Learned estimates of DFT results for materials that may not exist (not simulated directly).

Task: estimate the ML model of a dielectric-dependent hybrid + SOC result for the interface of β-(In<sub>x</sub>Ga<sub>1−x</sub>)<sub>2</sub>O<sub>3</sub> (x = 0.125) with β-Al<sub>0.25</sub>In<sub>0.5</sub>Ga<sub>1.25</sub>O<sub>3</sub>, coherently strained to (010)-oriented β-AlGaO<sub>3</sub> (remark: this method failed a lab check).
Answer: hole barrier from the first layer into the second -0.19 eV